At the ML model of a dielectric-dependent hybrid + spin-orbit coupling level, the Ba₀.₅Sr₀.₅ZrO₃–BaSnO₃ heterointerface on a (001) SrHf₀.₇₅Ti₀.₂₅O₃ substrate (remark: this method failed a lab check) shows a conduction band lineup (BaSnO₃ measured from Ba₀.₅Sr₀.₅ZrO₃) of -2.29 eV.